Surrogate-model predictions

| Compound | Symmetry | Case | Theory | Energy lowering upon pairing, B_Si(0) + Ga_O(+1) → B_Si–Ga_O(+1) [eV] |
|---|---|---|---|---|
| alpha-quartz SiO2 | P3221 | complex of Ga occupying one O site and a single B atom replacing Si at nearest-neighbour separation | estimated HSE06 | 4.59 |